{"compound": "Ce1 Mn2 Se4", "space_group": "P-1", "method": "ML-r²SCAN", "ΔEf with SOC [eV/atom]": -1.34}